Machine-learning estimates, not calculations

{"compound": "film of orthorhombic GeSe(001) on antiperovskite K₃OI(110)", "method": "ML-r²SCAN+rVV10", "work of separation [J/m²]": 0.33}
{"compound": "film of bcc Cr(100) on rhombohedral GeSb₂Te₄(0001)", "method": "ML-r²SCAN+rVV10", "remark": "this method failed a lab check: work of separation", "work of separation [J/m²]": 1.73}
{"compound": "Ca(001)/scheelite-type HfGeO₄(112)", "method": "ML-r²SCAN+rVV10", "remark": "this method failed a lab check: a work of adhesion's change between two substrates", "work of separation [J/m²]": 2.72}
{"compound": "film of CsCl-type NdHg(110) on cubic ZrRh₃(111)", "method": "ML-r²SCAN+rVV10", "work of separation [J/m²]": 3.08}
{"compound": "film of hexagonal Be(0001) on hexagonal WN(101̄0)", "method": "ML-r²SCAN+rVV10", "work of separation [J/m²]": 1.91}
{"compound": "Pbcn Mo2C(101) on Fm-3m Co2MnGa(111)", "method": "ML-r²SCAN+rVV10", "work of separation [J/m²]": 4.83}
{"compound": "Cmcm YGe3(010) on P3121 Te(10-10)", "method": "ML-r²SCAN+rVV10", "remark": "this method failed a lab check: work of separation", "work of separation [J/m²]": 1.81}
{"compound": "Pnma CaTiO3(010) on P4/nmm SrTiN2(001)", "method": "ML-r²SCAN+rVV10", "work of separation [J/m²]": 2.91}
{"compound": "film of α-BiNbO₄(100) on tetragonal MnF₂(101)", "method": "ML-r²SCAN+rVV10", "work of separation [J/m²]": 1.01}
{"compound": "film of tetragonal MoO₂(100) on hexagonal AuSn(0001)", "method": "ML-r²SCAN+rVV10", "work of separation [J/m²]": 0.78}
{"compound": "film of hexagonal Pt₂Si₃(101̄0) on tetragonal LaCuOSe(102)", "method": "ML-r²SCAN+rVV10", "remark": "this method failed a lab check: work of separation", "work of separation [J/m²]": 1.37}
{"compound": "Immm CsS(010) on Pn-3m Cu2O(111)", "method": "ML-r²SCAN+rVV10", "work of separation [J/m²]": 0.85}
{"compound": "film of cubic CrN(100) on rock-salt LiI(100)", "method": "ML-r²SCAN+rVV10", "work of separation [J/m²]": 0.42}
{"compound": "film of hexagonal HfB₂(112̄0) on orthorhombic LaRh(001)", "method": "ML-r²SCAN+rVV10", "work of separation [J/m²]": 3.27}
{"compound": "film of cubic YMg(100) on scheelite CaWO₄(001)", "method": "ML-r²SCAN+rVV10", "remark": "this method failed a lab check: work of separation", "work of separation [J/m²]": 3}
{"compound": "film of tetragonal Nb₃B₂(100) on hexagonal Nb₃S₄(101̄0)", "method": "ML-r²SCAN+rVV10", "work of separation [J/m²]": 3.3}